Bi3LaTe6 [P21/m] | ML-r²SCAN+rVV10 | bulk modulus 33 GPa
MgPd on 6H-SiC(000-1) | ML-r²SCAN with HSE06 band edges (remark: this method failed a lab check) | φBn 1.4 eV
a-Si30Al6.6O50.8N12.7 | ML-r²SCAN+rVV10 (remark: a learned potential made the glass) | formation energy per atom -2.5 eV per atom
TaLi3O4 [P2/c] | ML-r2SCAN meta-GGA | static εr 18
NbZn [Pmmm] | ML-r2SCAN meta-GGA | bulk modulus 153 GPa
LaPt2 on ZnO(10-10) | ML-r2SCAN meta-GGA | energy per unit interface area -1.2 J/m2
CaPd3 [Pm-3m] | ML-r2SCAN meta-GGA | bulk modulus 110 GPa
Ge [I41/amd], Ga at infinite dilution | ML-r2SCAN meta-GGA | ΔH_sol (elemental solute reference) 0.1 eV